Estimates for ideal, clean interfaces

crystal & theory & remark & work of separation [J/m²] \\
\hline
P$\bar{3}$1c Ti$_6$O(10$\bar{1}$0) on Pm$\bar{3}$m ErMg(111) & ML-r2SCAN+rVV10 & - & 3.13 \\
Al$_3$Sc(111)–tugarinovite-structured MoO$_2$($\bar{1}$01) interface & ML-r2SCAN+rVV10 & this method has passed no lab check, and failed one on pairs that react & 2.58 \\
I4$_1$md NbP(001) on Pm$\bar{3}$m ScAl$_3$(110) & ML-r2SCAN+rVV10 & - & 3.43 \\
Fm$\bar{3}$m ThN(111) on R$\bar{3}$m Bi$_4$Se$_3$(0001) & ML-r2SCAN+rVV10 & - & 2.82 \\